Surrogate-model predictions

- α-quartz SiO2, extra Na atom between lattice sites adjacent to the Se-on-O substitution: ML-HSE06 energy released by the reaction Se_O(0) + Na_i(-1) → Se_O–Na_i(-1) 1.22 eV
- bulk 2H-WS2, Re_W-Si_W pair: surrogate HSE06 equilibrium binding energy at mid-gap 0.96 eV
- w-AlN, Li at an Al site paired with a C interstitial: ML-estimated HSE06 binding energy associated with Li_Al(-2) + C_i(0) → Li_Al–C_i(-2) 1.06 eV
- cuprite Cu2O, Ga_Cu-Na_Cu complex: ML-predicted HSE06 fixed-charge binding energy (q = 0) 0.08 eV
- zinc-blende ZnS (F-43m), complex of the Mn_i defect and the Ge-on-Zn substitution at nearest-neighbour separation: ML-estimated HSE06 E_B (neutral) 0.67 eV
- HfZrO4 (Pc), Be at a Hf site paired with a H interstitial, an ordered alloy: surrogate HSE06 binding energy (positive if they attract) (between neutral defects) 5.11 eV
- zinc-blende ZnSe, Al_Zn-Si_Zn pair: ML-predicted HSE06 defect-pair binding energy for Al_Zn(+1) + Si_Zn(+2) → Al_Zn–Si_Zn(+3) -0.62 eV
- 4H-SiC, Co on C's site next to a vacancy of Si: ML-HSE06 binding energy when E_F lies at the valence band's top 4.73 eV
- orthorhombic Si2N2O, nearest-neighbor pair of a H atom at an interstitial site and Hf at a Si site: ML-predicted HSE06 complex binding energy, Hf_Si(0) + H_i(-1) → Hf_Si–H_i(-1) 0.94 eV
- silicon, Cl at an interstitial site paired with one Li atom in place of a host Si atom at nearest-neighbour distance: ML-HSE06 complex binding energy, Li_Si(-1) + Cl_i(+1) → Li_Si–Cl_i(0) 1.87 eV
- wurtzite ZnO (P63mc), single Be atom replacing Zn as a nearest neighbour of the Br_O substitutional defect: ML-HSE06 Fermi-level-dependent binding energy at mid-gap 0.5 eV
- zinc-blende SiGe, nearest-neighbor pair of an extra, interstitial N atom and an Y_Ge substitution, an ordered alloy: ML-predicted HSE06 fixed-charge binding energy (q = 0) 1.1 eV
- 2H-WSe2 (P63/mmc), Ga in place of one W atom next to a Mn atom at an interstitial site: ML-estimated HSE06 binding energy, neutral complex from neutral partners 4.14 eV
- fluorite CeO2, Na_i interstitial beside Li in place of one Ce atom: surrogate HSE06 association energy for Li_Ce(0) + Na_i(+1) → Li_Ce–Na_i(+1) 0.96 eV
- α-Al2O3, Mo at a site normally held by Al directly beside the Cu_i defect: surrogate HSE06 energy lowering upon pairing, Mo_Al(0) + Cu_i(+1) → Mo_Al–Cu_i(+1) 0.61 eV
- monoclinic HfO2 (P21/c), Ag on Hf's site next to a vacancy of Hf: ML-predicted HSE06 defect-pair binding energy for Ag_Hf(-3) + v_Hf(-1) → Ag_Hf–v_Hf(-4) 0.52 eV
- C (Fd-3m), S substituting for C paired with interstitial F: ML-estimated HSE06 energy released by the reaction S_C(+2) + F_i(-1) → S_C–F_i(+1) 2.75 eV
- zinc-blende GaAs (F-43m), Sc_Ga-V_Ga pair: ML-predicted HSE06 binding energy with pair and constituents neutral 0.14 eV
- beta-Ga2O3 (C2/m), nearest-neighbor pair of substitutional zinc on the gallium sublattice and substitutional iodine on the oxygen sublattice: surrogate HSE06 fixed-charge binding energy for I_O(+3) + Zn_Ga(+1) → I_O–Zn_Ga(+4) 1.76 eV
- monoclinic ZrO2, Re_Zr substitution beside a Na_Zr substitution: ML-HSE06 binding energy (positive if they attract) (Na_Zr(-3) + Re_Zr(+3) → Na_Zr–Re_Zr(0)) 2.18 eV
- beta-Si3N4, Ta occupying one Si site in the first coordination shell of Cd on the Si sublattice: ML-HSE06 association energy for Cd_Si(0) + Ta_Si(+1) → Cd_Si–Ta_Si(+1) 0.52 eV
- InGaZnO4 (P2/m), complex of Be replacing a Ga atom and interstitial Mn, an ordered alloy: surrogate HSE06 fixed-charge binding energy for Be_Ga(-1) + Mn_i(+3) → Be_Ga–Mn_i(+2) 2.32 eV
- cubic BN, C on N's site next to interstitial Ni: ML-predicted HSE06 fixed-charge binding energy for C_N(-1) + Ni_i(0) → C_N–Ni_i(-1) 0.57 eV
- zinc-blende GaP, Be_Ga-Ti_Ga pair: ML-predicted HSE06 binding energy for all-neutral constituents 1.37 eV